Learned estimates of DFT results for possibly hypothetical materials.

When interstitial H in LiNbO2 (R3m) is calculated with ML-hybrid DFT (HSE06) (remark: further charges may be stable), the charge-state transition level (0/-1) referenced to the VBM is 1.9 eV.

When a CaGa₂O₄(111) slab (No. 227) is calculated with ML-r²SCAN+U+rVV10, the ionization energy is 3.8 eV.

We ran ML-DFT (r2SCAN) on La₂InN (No. 187) and found that its bulk modulus K is 61 GPa.

When the junction between Al₀.₆₈₇₅Ga₀.₃₁₂₅As and Ge, (001) orientation, at the in-plane lattice constant of GaAs is calculated with ML-HSE06 + SOC (remark: this method failed a lab check), the conduction band lineup (second layer measured from the first layer) is -0.2 eV.

When HfRhAuSc (No. 216) is calculated with ML-DFT (r2SCAN), the ρ(300 K) is 26 μΩ-cm.

We ran ML-r²SCAN+rVV10 on AgMg₂GeTe₄ (No. 121) and found that its predicted Eg is 0.0 eV.

When Ag₂CdSiSe₂S₂ (No. 42) is calculated with ML-DFT (r2SCAN) (remark: without LO-TO splitting), the highest optical phonon frequency at Γ is 470 cm^-1.

When a molybdenum-for-arsenic substitution (Mo_As) in As₂SeS₂ (No. 14) is calculated with ML-DD-RSH-CAM (remark: further charges may be stable), the charge-state transition level (+1/0) referenced to the VBM is 0.7 eV.

When ML SnO contacted by NbS₂ is calculated with ML-r²SCAN+rVV10, the unrelaxed work of adhesion is 0.3 J/m².

When Ba₆Sr₃As₂N (No. 12) is calculated with ML-r²SCAN+rVV10, the predicted Eg is 0.0 eV.

When PbCaLaCuTeS₃ (No. 2) is calculated with ML-r²SCAN+rVV10, the predicted Eg is 1.5 eV.

We ran ML-r²SCAN+rVV10 on melt-quenched amorphous Ta₀.₅₅Hf₀.₂₈Ti₀.₁₇O₂.₂₇₅ (remark: a learned potential made the glass) and found that its density ρ is 7.6 g cm⁻³.

We ran ML-HSE06 on a learned potential's paths on gallium diffusion via vacancies in V₃Ga₉Cu₂Hg₂O₂₆ (No. 2) (ion charge: 3, path: the easiest) and found that its migration energy is 1.6 eV.

We ran ML-hybrid DFT (HSE06) on Cs₂KHfOF₅ (No. 26) and found that its predicted Eg is 6.5 eV.

When Ba₂CuPdPt₂ (No. 2) is calculated with ML-DFT (PBEsol), the ΔEf is -0.5 eV atom⁻¹.

When ML PtS₂ contacted by Mo (111) is calculated with ML-r²SCAN+rVV10, the unrelaxed work of adhesion is 4.4 J/m².